| formula | space group | case | method | E$_{vac}$ − E$_{VBM}$ [eV] |
|---|---|---|---|---|
| tantalum iridium indium antimonide Ta$_{2}$Ir$_{2}$InSb | P$\bar{4}$m2, no. 115 | (101) surface | ML-r2SCAN+rVV10 | 4.38 |
| LuCdAsTe (100) | Pnma, no. 62 | - | ML-r2SCAN+rVV10 | 5.32 |
| cesium selenide Cs$_{2}$Se$_{5}$ | P2$_{1}$2$_{1}$2$_{1}$, no. 19 | (201) surface | ML-r2SCAN+rVV10 | 4.19 |
| indium molybdenum fluoride InMo$_{3}$F$_{12}$ | R$\bar{3}$, no. 148 | (11$\bar{2}$0) surface | ML-r2SCAN meta-GGA | 5.97 |
| Sr$_{2}$Sn$_{3}$Ge$_{3}$S$_{12}$ (010) | Cm, no. 8 | - | ML-r2SCAN+rVV10 | 5.48 |
| YIn$_{6}$Sn$_{6}$PO$_{25}$ (110) | Fd$\bar{3}$m, no. 227 | - | ML-r2SCAN meta-GGA | 5.88 |
| GeSiS3 | C2/m | (001) surface | ML-r2SCAN+D4 | 5.84 |
| C$_{6}$H$_{6}$Br$_{3}$N (100) | P2$_{1}$/m, no. 11 | - | ML-r2SCAN meta-GGA | 6.02 |
| LiSbSiO$_{5}$ (21$\bar{1}$) | C2/c, no. 15 | - | ML-r2SCAN meta-GGA | 6.83 |
| BiGeTe$_{3}$ (0001) | R$\bar{3}$, no. 148 | - | ML-r2SCAN meta-GGA | 5.31 |
| ScW(PO4)3 | R-3 | (01-12) surface | ML-r2SCAN meta-GGA | 8.38 |
| β-rubidium oxalate (041) | - | - | ML-r2SCAN+rVV10 | 4.97 |
| cadmium pyroarsenate (010) | P$\bar{1}$, no. 2 | - | ML-DFT (PBEsol) | 7.63 |
| CsCd(SeCN)$_{3}$ (010) | P2$_{1}$/c, no. 14 | - | ML-r2SCAN meta-GGA | 5.90 |
| K$_{2}$In$_{3}$Cu$_{2}$PtO$_{8}$ (021) | P$\bar{1}$, no. 2 | - | ML-r2SCAN meta-GGA | 3.81 |
| TlTeI (010) | Pnma, no. 62 | - | ML-r2SCAN+rVV10 | 5.39 |
| Th7ZrN8H8 | F-43m | (221) surface | ML-r2SCAN+rVV10 | 3.99 |
| tellurium dioxide (110) | Pbcn, no. 60 | - | ML-r2SCAN+U | 6.25 |
| PdTiCl6 | Fdd2 | (331) surface | ML-r2SCAN meta-GGA | 7.34 |
| barium magnesium tantalate (0001) | P$\bar{3}$m1, no. 164 | - | ML-r2SCAN meta-GGA | 4.03 |
| Mg3N2 | P-3m1 | (0001) surface | ML-r2SCAN meta-GGA | 3.33 |
| Cs2SrCl4 | I4/mmm | (001) surface | ML-r2SCAN meta-GGA | 6.51 |
| GaSiO$_{3}$ (10$\bar{1}$1) | P$\bar{3}$, no. 147 | - | ML-r2SCAN meta-GGA | 7.11 |
| calcium osmium oxide CaOs$_{2}$O$_{5}$ | Pbam, no. 55 | (100) surface | ML-r2SCAN meta-GGA | 4.05 |